Rough figures, taken from calculations and perturbed at random

rhombohedral TaLiO<sub>3</sub> (R3c), Pt hopping between interstitial positions, neutral by approximate HSE => migration energy barrier along the [2 1 1] direction 1.26 eV
CdTe, V<sub>Cd</sub>-mediated Al<sub>Cd</sub> diffusion, -1 charge state by approximate r²SCAN => ΔE<sub>m</sub> for 3D migration 1.56 eV
monoclinic ZrO<sub>2</sub> (P2<sub>1</sub>/c), Sn hopping between interstitial positions, +4 charge state by approximate r²SCAN => migration energy barrier along the [1 0 1] direction 2.21 eV
rhombohedral AlLaO<sub>3</sub> (R-3c), Mn hopping between interstitial positions, neutral, unpaired electrons: 1 by approximate r²SCAN => migration energy barrier along the [1 2 -1] direction 2.54 eV